Estimates, from a fitted model

Columns: ML-estimated E_g [eV]; ML-estimated Debye temperature θ_D [K]; ML-estimated enthalpy of formation from the elements [eV atom⁻¹]
Ge0.9Al0.1Se, 1.29, 217, -0.35
sodium cadmium tin telluride Na2CdSnTe4, 1.11, 144, -0.62
KLa7SnO13, 4.84, 375, -3.39
Y0.23In0.77H0.2O1.4, 3.10, 383, -2.20
Ge0.99Si0.01C, 2.54, 740, 0.14
K3Nd2.7Y0.3P4S16, 3.01, 241, -1.30
In3Ga4Ag3Te7Se5, 1.21, 182, -0.46
rubidium tungsten selenide Rb2WSe4, 1.97, 122, -0.90
lanthanum vanadium zinc oxide La2VZnO6, 1.06, 403, -3.09
Al3GdMo3S6Se6, 1.19, 291, -1.06
cesium rubidium nickel oxide Cs1.8Rb0.2NiO2, 2.55, 164, -1.35
NbO4Pr, 4.52, 391, -3.39
gadolinium thulium tantalum oxide GdTmTa2O8, 5.10, 408, -3.54
Sr2GdTaO6, 4.66, 410, -3.45
InBi2Se4Cl, 1.12, 178, -0.54
As0.01SeSn0.99, 0.90, 190, -0.44
bismuth rhodium oxide BiRhO3 (Pnma), 0.97, 349, -1.12
IrGe3As3, 0.83, 349, -0.34
europium copper nickel oxide EuCu0.96Ni0.04O2, 2.22, 300, -2.32
SrGeCu2Se2S2, 2.19, 269, -0.87
ZnS0.9Se0.1, 3.36, 334, -1.04
Rb2TaAgO4, 3.27, 197, -2.11
MgIn2Te2Se2, 1.73, 179, -0.73
P-3m1 HfS1.1Te0.9, 0.77, 197, -1.42